CaCrO4(101) on a Sr2Ta2O7(010) substrate by ML-r2SCAN+rVV10 with HSE06 band edges => valence offset (film less substrate) -0.3 eV
Fd-3m CoAl2O4(110) on Fd-3m Ge(110) by ML-r2SCAN+rVV10 with HSE06 band edges => valence offset (film less substrate) -2.7 eV
SiC2N4(100) on a Cu2HgSiTe4(001) substrate by ML-r2SCAN+rVV10 with HSE06 band edges => valence offset (film less substrate) -2.3 eV
AlN(11-20) on a Si(110) substrate by ML-r2SCAN+rVV10 with HSE06 band edges => valence offset (film less substrate) -2.9 eV
Fm-3m GeTe(111) on P63mc ZnS(10-10) [4H polytype] by ML-r2SCAN+rVV10 with HSE06 band edges => valence offset (film less substrate) 1.9 eV
PbI2(0001) [4H polytype] on a Sb2Te3(0001) substrate by ML-r2SCAN+rVV10 with HSE06 band edges => valence offset (film less substrate) -1.8 eV
F-43m ZnS(110) on R-3c InF3(10-14) by ML-r2SCAN+rVV10 with HSE06 band edges => valence offset (film less substrate) 3.9 eV
Cu3NbS4(100) on a Rh2S3(100) substrate by ML-r2SCAN+rVV10 with HSE06 band edges => valence offset (film less substrate) -0.9 eV
SrV2O6(100) on a MoSe2(0001) substrate, lattice match 2 by ML-r2SCAN+rVV10 with HSE06 band edges => valence offset (film less substrate) -3.7 eV
Pmc21 ScAlN2(110) [wurtzite (10-10)] on Pn-3m Cu2O(110) by ML-r2SCAN+rVV10 with HSE06 band edges => valence offset (film less substrate) -0.7 eV
AlSb(110) on a RuSi(100) substrate by ML-r2SCAN+rVV10 with HSE06 band edges => valence offset (film less substrate) -0.3 eV
trigonal La2O3(0001) on a c-BN(110) substrate by ML-r2SCAN+rVV10 with HSE06 band edges => valence offset (film less substrate) -0.5 eV
Nb2Se9(001) on a tetragonal BaTiO3(100) substrate by ML-r2SCAN+rVV10 with HSE06 band edges => valence offset (film less substrate) 1.5 eV
BaSe(100) on a ScAlCO(01-12) substrate by ML-r2SCAN+rVV10 with HSE06 band edges => valence offset (film less substrate) -1.9 eV
GaP(111)B on a ZnO(10-10) substrate by ML-r2SCAN+rVV10 with HSE06 band edges => valence offset (film less substrate) 1.7 eV
Fm-3m MgO(100) on Pm-3m CsPbCl3(100), fit 2 by ML-r2SCAN+rVV10 with HSE06 band edges => valence offset (film less substrate) -1.1 eV
BaS(100) on a GeS(100) substrate by ML-r2SCAN+rVV10 with HSE06 band edges => valence offset (film less substrate) -0.9 eV
Pnma LaYO3(100) on P63/mmc MoSe2(0001) by ML-r2SCAN+rVV10 with HSE06 band edges => valence offset (film less substrate) -1.2 eV
Al4C3(0001) on a ScCl3(0001) substrate by ML-r2SCAN+rVV10 with HSE06 band edges => valence offset (film less substrate) 4.1 eV
BiOI(001) on a LiRhO2(10-14) substrate by ML-r2SCAN+rVV10 with HSE06 band edges => valence offset (film less substrate) -1.4 eV
F-43m LiZnN(110) on I-4 ZnAl2Se4(100) by ML-r2SCAN+rVV10 with HSE06 band edges => valence offset (film less substrate) 2.3 eV
Ca2Ta2O7(110) on a BP(110) substrate by ML-r2SCAN+rVV10 with HSE06 band edges => valence offset (film less substrate) -1.2 eV
ZnSe(110) on a Mg2NF(101) substrate by ML-r2SCAN+rVV10 with HSE06 band edges => valence offset (film less substrate) 0.1 eV
TiO2(101) [P42/mnm] on a Bi2O3(10-1) substrate by ML-r2SCAN+rVV10 with HSE06 band edges => valence offset (film less substrate) -0.6 eV